formula  functional  remark  Schottky barrier to the conduction band [eV]
IrTe2/ML Bi2Se3 junction  ML-r²SCAN+rVV10 with HSE06 band edges  this method failed a lab check  -0.4